Estimates for ideal, clean interfaces

Calculations on Be(0001) in contact with YTaO4(010) (M′-fergusonite structure) with estimated r2SCAN+rVV10 (remark: this method failed a lab check: a work of adhesion's change between two substrates) yield an ideal work of separation (W_sep) of 0.7 J m⁻².

With estimated r2SCAN+rVV10, we obtain for I41/amd HfSiO4(100) on P3121 Te(10-10) a separation work of 0.33 J m⁻².

With estimated r2SCAN+rVV10, we obtain for Mo2N(001) (I4_1/amd) on a ZrSiO4(110) (I4_1/amd) substrate (remark: this method failed a lab check: work of separation) a separation work of 1.48 J m⁻².

With estimated r2SCAN+rVV10, we obtain for Be(0001) on MoN-ended MoN(11−20) (δ-MoN structure) (remark: this method has passed no lab check, and failed one on pairs that react) an ideal work of separation (W_sep) of 3.27 J m⁻².

With estimated r2SCAN+rVV10, we obtain for NbSb2(001) (C2/m) on a BN(100) (F-43m) substrate (remark: this method failed a lab check: work of separation) a separation work of 2.84 J m⁻².

Calculations on YIr2(110) (Fd-3m) on a HfSe3(10-1) (P2_1/m) substrate with estimated r2SCAN+rVV10 (remark: this method failed a lab check: work of separation) yield a separation work of 2.35 J m⁻².

With estimated r2SCAN+rVV10, we obtain for R3m ZrCl2(0001) on P41212 SiO2(101) a separation work of 0.36 J m⁻².

Calculations on CdAs2(100) (I4_122) on a Be2C(111) (Fm-3m) substrate with estimated r2SCAN+rVV10 yield a separation work of 0.57 J m⁻².